According to ML-r2SCAN, the (001) surface of CaMg2Cu (space group Cmcm) has an E<sub>vac</sub> − E<sub>F</sub> of 3.34 eV. According to ML-r2SCAN, the (10-11) surface of AlNi<sub>6</sub>OsPd<sub>6</sub> (space group R-3m) has an E<sub>vac</sub> − E<sub>F</sub> of 4.68 eV.